rhombohedral MgPSe3 (0001)/cubic RbH (110) heterointerface, fit 3; ML-r²SCAN+rVV10 with HSE06 band edges; barrier height for holes going from the film to the substrate -1.88 eV
monolayer HfSe2 on CoSi2(111); ML-r²SCAN+rVV10; W_ad (unrelaxed) 0.53 J m-2
rhombohedral YTiN2 in R-3m; ML-DFT (PBEsol); room-temperature resistivity 22.2 μΩ cm
amorphous B56P28Sb16; ML-DFT (r2SCAN) (remark: a learned potential made the glass); mass density ρ_m 4.55 g/cc
bilayer CeTe2; ML-r²SCAN+rVV10 (remark: this method failed a lab check); work of separation W_sep 0.368 J m-2
Mg0.3125Zn0.6875O/In0.375Al0.625N on GaN(0001); ML-HSE06 + spin-orbit coupling (remark: this method failed a lab check); barrier height for holes going from the first layer to the second layer -0.21 eV
amorphous TeO2-La2O3-Ta2O5 (24.4 mol% La2O3 and 23.7 mol% Ta2O5, balance TeO2); ML-DFT (r2SCAN) (remark: a learned potential made the glass); formation energy -2.64 eV per atom
CuAu (101) on BaO (001); ML-r²SCAN+rVV10 with HSE06 band edges; electron injection barrier 1.97 eV
tetragonal Pd2Al(211) slab in I4/mmm; ML-RPBE; ΔE_CO* (RPBE) -0.92 eV
amorphous Ta2O5-TiO2-Al2O3 (32.1 mol% Ta2O5 and 10.7 mol% Al2O3, balance TiO2); ML-DFT (r2SCAN) (remark: a learned potential made the glass); static dielectric constant 19.7
monoclinic Bi2SeTe2(100) slab in P2_1/m; ML-r²SCAN+D4; E_surf 0.17 J m-2
Pt (111) on B-terminated Ta2B (001); ML-r²SCAN+rVV10 (remark: this method failed a lab check); W_sep 5.05 J m-2